Estimates, from a fitted model

Columns: ML-estimated elastic constant C12 [GPa]; ML-estimated total thermal conductivity [W m⁻¹ K⁻¹]
AgBaF3: 45.4 1.19
palladium monocarbide: 162 26.4
Dy2Ti2S7: 53 0.94
F2: 3.57 2.33
SmVS4 (I41/amd): 23.6 2.28
YbHf2Mg2: 31.3 22.8
tetragonal Y2CdNi2 (P4/mbm, #127): 63 19.6
Co0.53Mn0.47: 132 55
FNi3: 131 51
NbTl: 90 13.8
Ti4Sn: 95 3.88
As5SiO2: 24.5 4.52
CrGe2: 40.5 3.87
Sn3I12Br2Cl2: 6.2 0.418
Sb4.76Te2.24Mo3: 70 4.02
tellurium(VI) fluoride: 4.23 1.91
Fe0.9Mn0.1: 104 35.7
ZnSi0.04P1.96: 43.6 7.8
BaSiMo3F24: 9.0 1.02
SrY0.3Gd0.7Mn2O5: 109 2.34
Mn0.17SiPd1.83: 142 13.1
Mg2FeO4: 112 6.3
Fe0.16Ni0.84: 153 108
Ni0.85Cu0.15O: 127 11.3